Neural-network predictions for materials that may not exist (not first-principles results).

TaZn7 [I4/mmm] | ML-r²SCAN | shear wave velocity: 2.35 km s⁻¹
CoV$_3$O$_8$ [P-1] | ML-r²SCAN+U | shear wave velocity: 3.70 km s⁻¹
RbSb$_5$O$_8$ [P-1] | ML-r²SCAN | shear wave velocity: 1.70 km s⁻¹
Sr$_2$CoSi$_2$ [C2/m] | ML-r²SCAN | shear wave velocity: 2.75 km s⁻¹